The numbers that follow are not calculations or measurements: all are machine-learned estimates of what the specified method would give. Some random noise has been added.

The table lists the estimated DFT-HSE06 binding energy of the complex for neutral defects (> 0 is attractive) for a nearest-neighbor F$_\text{C}$–Nb$_\text{C}$ pair in C (carbon) (No. 227) as 5.15 eV.
Estimated binding energy (positive if they attract) (between neutral defects) for Si on O's site next to interstitial Ta in wurtzite ZnO (P63mc) (estimated DFT-HSE06): 3.3 eV.
In the case of bismuth at a site normally held by Ge at the interface between TaC (rock salt) and Ge (100) (remark: an idealized interface), the dopant segregation energy from estimated DFT-r2SCAN is -0.7 eV.
Note on the defect in diamond cubic Si (Fd-3m) made by adding an extra oxygen atom between lattice sites to the vacancy-dopant cluster Te2V: interstitial trapping energy (energy before capture minus energy after, neutral charge states throughout) with estimated DFT-HSE06 is about 2.3 eV.
Density functional theory with estimated DFT-HSE06 puts the E$_{b}$ (positive = bound) for neutral pair from neutral constituents for a nearest-neighbor Be$_{Cd}$–Ba$_{Cd}$ pair in CdTe at about 0.7 eV.
For F on Si's site next to interstitial Zr in diamond cubic Si (Fd-3m), the E_bind (neutral pair from neutral constituents, positive if bound) expected from estimated DFT-HSE06 is 3.0 eV.
According to estimated r²SCAN+rVV10, the separation energy per unit area (after relaxation, impurity kept on the side that minimizes the energy) for Rh (001)/HfO2 (-111) (baddeleyite structure) with 1/4 ML of boron between film and substrate (remark: this method failed a lab check: a work of adhesion's change between two substrates) equals 1.45 J/m2.
The short answer is that the estimated DFT-HSE06 binding energy E_b for neutral defects (> 0 is attractive) for substitutional P on the O site paired with a Mn interstitial (P_O–Mn_i) in alpha-alumina is 5.3 eV.
Checked the estimated r²SCAN+rVV10 relaxed work of separation (impurity left on the energetically preferred surface) for Nb (110) deposited over 11.4 oxygen atoms per square nanometre on GaN (10-10) (wurtzite structure) (remark: this method failed its lab check) and got about 1.1 J/m2.
The estimated DFT-HSE06 value of the defect binding energy (pair and separate parts all uncharged, positive means bound) for one tantalum atom in place of a host W atom and nitrogen occupying one Se site in adjacent positions in the 1L-WSe2 lattice is 0.9 eV.
Note on the Ti-Na pair (Ti_Ge–Na_Ge) in Ge: binding energy (neutral pair from neutral constituents, > 0 is attractive) with estimated DFT-HSE06 is 2.43 eV.
Result for an interface holding nitrogen at 1/2 monolayer coverage between NiAl (110) and VC (001) (rock salt structure) (remark: not checked against measurements), estimated DFT-r2SCAN level, relaxed work of separation: about 0.7 J/m2.
If estimated DFT-HSE06 is used for the complex formed by substitutional vanadium on the gallium site and substitutional tungsten on the zinc site in InGaZnO4 (P2/m, alloy in an ordered configuration), the resulting binding energy E_b (positive = bound) for neutral defects is 0.1 eV.
Estimated dopant segregation energy (best interface site relative to the semiconductor interior, negative if the interface is preferred) for tungsten at an interstitial site at an interface site in the a-La2O3/Ge (100) stack (remark: an idealized interface; a learned potential made the glass) (estimated DFT-r2SCAN): -3.6 eV.
